# Machine-learning estimates

Pnma Ca2Ge(011) on Pnma Ca2Si(011), fit 3 | ML-r2SCAN+rVV10 | interface dipole barrier: 0.14 eV
Fddd RuGa2(010) on R-3m CaCN2(01-12) | ML-r2SCAN+rVV10 | interface dipole barrier: 1.77 eV
Immm K2PtS2(011)/I41/amd CaCrO4(101) stack | ML-r2SCAN+rVV10 | interface dipole barrier: -0.74 eV
Fm-3m Ba2MgWO6(111) on R-3m Ba3As2O8(01-12) | ML-r2SCAN+rVV10 | interface dipole barrier: -0.53 eV
Fm-3m SrSe(100)/R-3m TlBiS2(10-11) stack | ML-r2SCAN+rVV10 | interface dipole barrier: -0.40 eV
Pmmn Cu3Al(001)/I4/mmm Ba4As2O(001) stack | ML-r2SCAN+rVV10 | interface dipole barrier: 2.27 eV
Pm-3m SrTiO3(100)/F-43m ZnS(110) stack | ML-r2SCAN+rVV10 | interface dipole barrier: -1.17 eV
R-3m LiRhO2(0001) on Pbcn CaNb2O6(010) | ML-r2SCAN+rVV10 | interface dipole barrier: -1.59 eV
P42/mnm MgF2(101)/I4/mmm Bi2O2Se(103) stack | ML-r2SCAN+rVV10 | interface dipole barrier: 0.45 eV
F-43m GaP(110)/Ima2 Ca2Al2O5(010) stack | ML-r2SCAN+rVV10 | interface dipole barrier: 1.13 eV
Fm-3m NaBr(110)/P41212 SiO2(100) stack | ML-r2SCAN+rVV10 | interface dipole barrier: -1.77 eV
R-3m Bi2Te2S(0001)/Cmc21 Al4CO4(110) stack | ML-r2SCAN+rVV10 | interface dipole barrier: -0.52 eV
Fm-3m Mg2Ge(110)/F-43m InP(110) stack | ML-r2SCAN+rVV10 | interface dipole barrier: -0.52 eV
Pnma Bi2S3(100)/P-4m2 AlGaAs2(112) [zincblende (110)] stack | ML-r2SCAN+rVV10 | interface dipole barrier: -0.74 eV
Pm-3m VIr3(100) on I4/mmm RbAgO(101) | ML-r2SCAN+rVV10 | interface dipole barrier: 3.80 eV
Cmcm NiB(010) on C2221 Y3TaO7(110) | ML-r2SCAN+rVV10 | interface dipole barrier: 1.14 eV